Output of a DFT surrogate for possibly hypothetical materials (not simulated directly)

ML-r²SCAN run on TiIr–AlAs(001) interface finished: interface energy = 0.9 J/m^2
ML-r²SCAN run on Ni8B2As (P4/mmm, no. 123) finished: formation energy = -0.2 eV atom⁻¹
ML-r2SCAN+U run on NiAl2SiO6 (R3) finished: estimated VBM–CBM gap = 4.3 eV
ML-r²SCAN run on Ag4Se4Al3 (Immm, no. 71) finished: plasma frequency = 3.1 eV
ML-HSE06 run on zinc indium sulfide (ZnIn2S4) (I-4, no. 82), sulfur vacancy (V_S) (remark: further charges may be stable) finished: E(0/-) - E_VBM = 2.6 eV
ML-HSE06 run on non-crystalline AsTe3 (remark: a learned potential made the glass) finished: estimated band gap excluding tail states = 1.2 eV
ML-HSE06 run on sodium cadmium chloride (NaCdCl3) (Pnma, no. 62) finished: estimated VBM–CBM gap = 5.0 eV
ML-r²SCAN run on non-crystalline Si-Ga-Ti-O (cation ratio Si:Ga:Ti = 47:42:11) (remark: a learned potential made the glass) finished: low-frequency dielectric constant = 7.1
ML-r²SCAN run on tantalum niobium tin boride (Ta3Nb4Sn4B2) (C2/m, no. 12), (20-1)-oriented surface finished: electron work function = 4.5 eV
ML-r²SCAN run on gallium ruthenium oxide (Ga4Ru3O12) (P21/c, no. 14) finished: estimated VBM–CBM gap = 0.2 eV
an ML model of the study of a defect (r2SCAN+rVV10, against HSE06's band edges) run on titanium sulfide (TiS3) (P21/m, no. 11), hydrogen interstitial (H_i) (remark: further charges may be stable) finished: defect formation energy (DFE) with EF at the center of the band gap, under defect-favoring growth conditions = 1.4 eV
ML-HSE06 + SOC run on Al0.0625Ga0.9375P0.625Sb0.375/AlGaAs (18.75% Al) on a (001) InP substrate (remark: this method failed a lab check) finished: barrier height for holes going from the first layer to the second layer = 0.2 eV
ML-r²SCAN run on CaCu5-type Pt5Sr (11-21) surface finished: surface energy γ = 1.6 J/m^2
ML-r2SCAN with HSE06's shift run on non-crystalline Zn-B-Al-O (cation ratio Zn:B:Al = 56:26:18) (remark: a learned potential made the glass; this method failed a lab check) finished: estimated Tauc gap = 3.6 eV
ML-r²SCAN run on zinc palladium oxide (ZnPdO3) (R3c, no. 161) (remark: without LO-TO splitting) finished: top zone-centre optical mode = 642 cm^-1
ML-HSE06 + SOC run on InGaN (12.5% In)/ZnO on a (0001) GaN substrate (remark: this method failed a lab check) finished: barrier height for electrons going from the first layer to the second layer = 0.0 eV
ML-r²SCAN run on tin bismuth platinum selenide (SnBi8Pt7Se15) (I4/mcm, no. 140) (remark: without LO-TO splitting) finished: top zone-centre optical mode = 221 cm^-1
ML-r2SCAN with HSE06 band edges run on NaSbF6 (R-3), interstitial F (remark: further charges may be stable) finished: E(+/0) - E_VBM = 1.4 eV
ML-r2SCAN+rVV10 run on non-crystalline Sc41.4B4.1O27.3N27.3 (remark: a learned potential made the glass) finished: mass density = 3.7 g/cc
ML-r2SCAN+rVV10 run on non-crystalline Zr21.3La19.7O33.1N26 (remark: a learned potential made the glass) finished: mass density = 5.8 g/cc
ML-HSE06 run on RbSrP3O9 (P-1, no. 2) finished: estimated VBM–CBM gap = 7.3 eV
ML-r²SCAN run on strontium lanthanum bismuth oxide (Sr2LaBiO6) (P21/c, no. 14), 300 K finished: κ_lat without phonon-isotope scattering = 2.0 W m-1 K-1
ML-r2SCAN+rVV10 run on Os(0001) deposited on GeO2(101) (rutile type) (remark: this method failed a lab check) finished: W_sep = 2.0 J/m^2
ML-r²SCAN run on HfAl (Pnma) finished: shear modulus μ = 78 GPa
ML-HSE06+D3 run on Cs2MoS4 (P21/m) finished: estimated VBM–CBM gap = 2.6 eV
ML-r2SCAN+rVV10 with HSE06 band edges run on Fddd TiSi2(111) on Fm-3m BaF2(110) (remark: this method failed a lab check) finished: Ec − EF at the interface = 3.2 eV
ML-r²SCAN run on In4Nd2La2CaSrF4 (P2/m, no. 10) finished: formation energy = -2.1 eV atom⁻¹
ML-r2SCAN+rVV10 run on In (0001) surface (P63/mmc, no. 194) finished: electron work function = 4.0 eV
ML-HSE06 run on Y2Se2S (131) surface (C2/m, no. 12), from the bulk band edges finished: IP = 5.8 eV
ML-r²SCAN run on non-crystalline Hf18.4Sc8.4Al7.2Zr6O36N24 (remark: a learned potential made the glass) finished: low-frequency dielectric constant = 22
ML-HSE06 run on In3AsP2 (Cc, no. 9), carbon at the phosphorus position (C_P) (remark: further charges may be stable) finished: E(+/0) - E_VBM = 0.0 eV
ML-r2SCAN+rVV10 run on Ag2GeSeS2 (100) surface (Cmc21, no. 36) finished: surface energy γ = 0.3 J/m^2